formula  space group  method  remark  top optical phonon [cm-1]
ordered ZnBr0.25Cl1.75  P31m, no. 157  ML-r²SCAN+rVV10  without LO-TO splitting  312
WRe3  P42/mmc  ML-r2SCAN  without LO-TO splitting  227
LiV4AgO11  R3m, no. 160  ML-HSE06  without LO-TO splitting  1039
Ho3Zr2Bi6Br3O16  P2_1/m, no. 11  ML-r2SCAN  without LO-TO splitting  692
Ta4RuP  P4/mcc, no. 124  ML-r2SCAN  without LO-TO splitting  359
ScAl8Ga2P11  Cmc2_1, no. 36  ML-r2SCAN  without LO-TO splitting  456
Sr3Ca2MgSc6O15  P-1  ML-r2SCAN  without LO-TO splitting  664
Cr3H3SiCO6  P-3, no. 147  ML-r²SCAN+U  without LO-TO splitting  3143
Cu2HfO4  I4_1/a, no. 88  ML-r2SCAN  without LO-TO splitting  674
NiAuF5  P-1, no. 2  ML-r2SCAN  without LO-TO splitting  611
MgFeF4  Pnc2, no. 30  ML-r²SCAN+U  without LO-TO splitting  539
Zn4O3(OH)2  P-3m1, no. 164  ML-r²SCAN+D4  without LO-TO splitting  3706